TiFe2/SiGe(001) stack by ML-r2SCAN with HSE06 band edges (remark: this method failed a lab check) => electron barrier 0.53 eV
Sn(100) on a C(001) (diamond type) substrate by ML-r2SCAN+rVV10 with HSE06 band edges => electron barrier 4.43 eV
MnV2O6 in P-1 by ML-r2SCAN+U, with HSE06's ε∞ => static dielectric constant 17.0
aluminum containing dissolved rhodium at 500 kelvin by ML-r²SCAN => free energy of segregation to grain boundaries -0.51 eV
Rh2SiSe5 in C2/m, T = 300 K by ML-r2SCAN+rVV10 => isotopically pure lattice thermal conductivity 12.0 W/(m K)
a-Ga10Si4As19Se67 (at.%) by an ML model of a learned potential => density 4.18 g/cm³
Mg10Mn2Te3Se8O in Pna21, (110) face by ML-r2SCAN+rVV10 => ionization potential 5.53 eV
VZn3/GaSb(001) stack by ML-r²SCAN => interface energy 0.91 J/m²
MoS2 monolayer supported on NiSi2(110) by ML-r2SCAN+rVV10 with HSE06 band edges (remark: this method failed a lab check) => electron barrier 0.73 eV
K2TlRh3O6 in C2/m by ML-HSEsol => estimated band gap 2.28 eV
Ca3YAl6In2Co4 in P1 by ML-r²SCAN => bulk modulus 70 GPa
Na2MnNbPO7 in P4 by ML-r2SCAN+U => estimated band gap 2.47 eV
RbCa3In3O8 in P2 by ML-HSE => estimated band gap 3.75 eV
Rh3TlMgSe2 in R-3m, (01-15) face by ML-r2SCAN+rVV10 => work function 4.44 eV
La3NiSe4 in I-42d, neutral La-site vacancy, μ_La at the La-rich limit by ML-r2SCAN+rVV10 => formation energy 3.67 eV
Ni(111) on a V-ended A15-structured V3Si(111) substrate by ML-r2SCAN+rVV10 (remark: this method failed a lab check) => work of separation 4.47 J/m²